# Output of a DFT surrogate for materials that may not exist

Q: What does ML-r2SCAN give for Ag$_{15}$Hg$_2$Al$_{15}$O$_{32}$ [R$\bar{3}$m, No. 166]?
A: The bulk modulus B$_0$ is 163 GPa.

Q: What does ML-r2SCAN give for Mg$_{42}$Sc$_6$Si$_{14}$Ni$_{12}$Ge [P4/mmm, No. 123]?
A: The bulk modulus B$_0$ is 72 GPa.

Task: estimate the ML-r2SCAN result for Sr$_4$Ca$_3$Zn$_3$Ni$_3$Ag$_2$ [P$\bar{4}$m2, No. 115].
Answer: bulk modulus B$_0$ 34.3 GPa

Task: estimate the ML-r2SCAN result for Na$_2$Al$_2$Ge$_3$O$_{10}$·3H$_2$O [Cc, No. 9].
Answer: bulk modulus B$_0$ 45.7 GPa

Q: What does ML-r2SCAN give for RhSc$_3$Ag$_4$ [C2/m, No. 12]?
A: The bulk modulus B$_0$ is 99 GPa.

Q: What does ML-r2SCAN+rVV10 give for Ta$_2$TeS$_3$ [Imm2, No. 44]?
A: The bulk modulus B$_0$ is 50.7 GPa.

Q: What does ML-r2SCAN give for K$_2$CdPt$_2$O$_6$ [C2/m, No. 12]?
A: The bulk modulus B$_0$ is 85 GPa.

Task: estimate the ML-r2SCAN+rVV10 result for Pb6Se5 [C2/m].
Answer: bulk modulus B$_0$ 42.3 GPa

Task: estimate the ML-r2SCAN+rVV10 result for C$_{18}$H$_{20}$N$_8$O$_2$Pt [P$\bar{1}$, No. 2].
Answer: bulk modulus B$_0$ 13.6 GPa

Task: estimate the ML-r2SCAN+rVV10 result for AgNiHgGeSe$_4$ [I$\bar{4}$, No. 82].
Answer: bulk modulus B$_0$ 61 GPa

Q: What does ML-r2SCAN give for ScAlSi2 [I4/mmm]?
A: The bulk modulus B$_0$ is 98 GPa.

Q: What does ML-r2SCAN+rVV10 give for Hf$_5$Zr$_3$N$_8$ [R$\bar{3}$m, No. 166]?
A: The bulk modulus B$_0$ is 279 GPa.